Surrogate-model predictions

Compound, Theory, Remark, Work of separation per unit area [J/m^2]
film of BaNb7O9(001) on AlAs(110), estimated r²SCAN+rVV10, this method failed a lab check: work of separation, 0.8